# Output of a DFT surrogate for possibly hypothetical materials (not calculations)

ML-r²SCAN run on Ba₅Ag₄Sn [P4/mmm, tetragonal] finished: E_coh = 2.8 eV atom⁻¹
ML-r²SCAN run on Y₂MgGe [P4/mmm, tetragonal] finished: average volume per atom = 25 Å3/atom
ML-r2SCAN+U run on Li4FeIrI6 [P43212] finished: energy distance to the next-lowest conduction band with the same spin orientation = 0.0 eV
ML-r²SCAN run on Al₄CuO₇ [Pmn2₁, orthorhombic] finished: maximum thickness-mode electromechanical coupling coefficient k_t² = 1.3 %
ML-r²SCAN run on Sr₆YSc(BO₃)₆ [Cmm2, orthorhombic] finished: average longitudinal optical (LO) phonon energy = 55 meV
ML-r²SCAN run on Sr₂(SO₄)F₂ [C2/c, monoclinic] finished: bulk modulus B = 62 GPa
ML-r²SCAN run on Cu₄SiP₈ [I4₁/a, tetragonal] finished: Debye-averaged speed of sound = 4.3 km s⁻¹
ML-r²SCAN run on Zn₂NiIr₃ [R3̄m, rhombohedral] finished: Im ε_inter at ħω = 1.5 eV = 39